| compound | functional | remark | conduction band offset E$_c$(insulator) − E$_c$(semiconductor) [eV] |
|---|---|---|---|
| La$_{0.8}$Y$_{0.2}$O$_{1.09}$N$_{0.27}$ on top of InGaAs$_2$ | ML-r2SCAN with hybrid band edges | a learned potential made the glass; this method failed a lab check | 1.9 |